According to ML-r²SCAN+rVV10, the orthorhombic Hf3AlN (021)/tetragonal Ba4As2O (001) interface (remark: this method failed a lab check) has a W_sep of 1.33 J/m^2.
According to ML-r²SCAN, ZrMn2Al4V6Fe2 (P-43n) has a G of 77 GPa.
At the ML-r²SCAN level, Ir3La2Ru (P6_3/mcm) shows an E_form of -0.62 eV atom⁻¹.
At the ML-r²SCAN level, the CaIr/Al2O3 interface (remark: a learned potential made the glass; this method failed a lab check) shows an eWF of 3.32 eV.
According to ML-r²SCAN, Nb3Au on amorphous Al2O3 with 4.5 O/nm² between them (remark: a learned potential made the glass; this method failed a lab check) has an eWF of 4.32 eV.
According to ML-r²SCAN, the (321) facet of Ag5Au5Ge4Zn7 (Im-3m) has a surface energy σ of 0.76 J/m^2.
According to ML-HSE06 on a learned potential's paths, oxygen vacancy hopping in CsHf2O9Y3 (R-3m) (ion charge: -2, path: the easiest) has a diffusion energy barrier of 0.79 eV.
At the ML-r²SCAN level, Ca3O12Sn3Te (P1) shows a hole effective mass of 7.6 mₑ.
At the ML-r²SCAN level, PaPdRuY2 (P-6m2) shows an unscreened plasma frequency of 2.74 eV.
At the ML-r²SCAN level, the amorphous SiO2/HfO2 interface modified by an oxide layer of 75 at.% Eu and 25 at.% Lu on a cation basis (remark: a learned potential made the glass; this method failed a lab check; the HfO2 is largely crystalline) shows a Vth change of -0.379 V.
At the ML-r²SCAN+rVV10 level, Y6V3BiRhS12 (Imm2) shows a G of 41.3 GPa.
According to ML-r²SCAN+rVV10 with HSE06 band edges, a Cd (10-10) contact to 1L PtSe2 (remark: this method failed a lab check) has an n-type Schottky barrier height of 0.68 eV.
According to ML-r²SCAN+rVV10, C8H9N3O2S2 (P-1) has a CBM effective mass of 5.3 mₑ.
At the ML-r²SCAN with HSE06 band edges level, N on O's site in Ti(SeO3)2 (P21/c) (remark: further charges may be stable) shows a (+/0) charge transition level above the VBM of 1.41 eV.
At the ML-r²SCAN level, AgPd2Y6 (P-31m) shows a bulk resistivity at room temperature of 137 μΩ·cm.
According to ML-r²SCAN, Mn3Se5Si (P-1) has a K0 of 43.0 GPa.
At the ML-HSE06 level, F10Fr3K2Rb2Sc (P2_1) shows an εs of 8.8.
At the ML-r²SCAN+U level, the (20-1) facet of Na2NiO4Si (C2/c) shows an ionization potential (IP) of 4.44 eV.
According to ML-r²SCAN, GeS2Se3Tb2Y3 (P2/m) has a K0 of 75 GPa.
At the ML-r²SCAN level, a-Te0.71Sc0.29O1.693N0.108 (remark: a learned potential made the glass) shows a form. energy of -1.89 eV atom⁻¹.
According to ML-HSE06 with spin–orbit coupling, the interface of In0.3125Ga0.6875As with In0.4375Al0.5Ga0.0625As, strained to In0.75Al0.25As (110) (remark: this method failed a lab check) has a CBO (In0.4375Al0.5Ga0.0625As − In0.3125Ga0.6875As) of 0.54 eV.
At the ML-r²SCAN+rVV10 level, an As (01-12) contact to 1L HfS2 shows an unrelaxed work of adhesion of 0.34 J/m^2.
At the ML-r²SCAN level, Ti6Cd5Si6Ru9W9 (P4/nmm) shows a predicted band gap of 0.00 eV.
At the ML-HSE06 level, GaNbO4 (Cm) shows an optical permittivity ε_opt of 4.07.